The numbers that follow are not calculations or measurements: all are machine-learned estimates of what the specified method would give. Some random noise has been added.

When the Mo_i defect at an interface site in the Zn/Si(100) stack (remark: an idealized interface) is treated with estimated r2SCAN meta-GGA, the segregation energy (negative when the best interface site is more stable than a site inside the semiconductor) is -0.8 eV.
The short answer is that the estimated r2SCAN meta-GGA segregation energy (negative when the best interface site is more stable than a site inside the semiconductor) for the Pd_i defect placed at the Sn-on-Si(100) interface (remark: an idealized interface) is -1.8 eV.
The value we adopt for the estimated r2SCAN meta-GGA interfacial dopant segregation energy of the Li interstitial at the interface that Ge(100) forms with ZrSi (remark: an idealized interface) is about -0.81 eV.
With estimated r2SCAN meta-GGA, the segregation energy (final minus initial energy as the dopant leaves the semiconductor interior for the best interface site) for substitutional Te at an interface site in the NbGe₂/Si(111) stack (remark: an idealized interface) is -2.4 eV.
Question: For interstitial Li at the interface that Si(100) forms with a-Al₂O₃ (remark: an idealized interface; a learned potential made the glass), what is the interfacial segregation energy (energy at the preferred interface site, taking the semiconductor interior as zero) in estimated r2SCAN meta-GGA? Answer: -1.5 eV.
For the segregation energy (energy change on moving the dopant from inside the semiconductor to its most stable interface site) for the Ag/Si(110) heterointerface hosting Cu at an interstitial site (remark: an idealized interface), the estimated r2SCAN meta-GGA value is -1.6 eV.
System: an extra Ta atom between lattice sites at the plane of contact between a-Al₂Ti₂O₇ and Si(100) (remark: an idealized interface; a learned potential made the glass); functional: estimated r2SCAN meta-GGA; dopant segregation energy (best interface site relative to the semiconductor interior, negative if the interface is preferred): 0.04 eV.
The estimated r2SCAN meta-GGA result for the best-site segregation energy (interface minus semiconductor interior) of the P-on-Si substitution at the V₃Ge/Si(111) interface (remark: an idealized interface) is about -0.9 eV.
If estimated r2SCAN meta-GGA is used for the Zr interstitial at the Ir₂Si/Ge(110) interface (remark: an idealized interface), the resulting segregation energy (energy change on moving the dopant from inside the semiconductor to its most stable interface site) is -3.15 eV.
Using estimated r2SCAN meta-GGA, we find that the best-site segregation energy (interface minus semiconductor interior) for the V₃Si/SiGe(100) interface with the Sc interstitial (remark: an idealized interface) is about -2.0 eV.
Applied to substitutional Bi in the interfacial region of a-Dy₀.₉Si₀.₁O₁.₅₅/SiGe(100) (remark: an idealized interface; a learned potential made the glass), estimated r2SCAN meta-GGA gives the energy of segregation (dopant at the optimal interface site minus dopant in the semiconductor) as -0.2 eV.
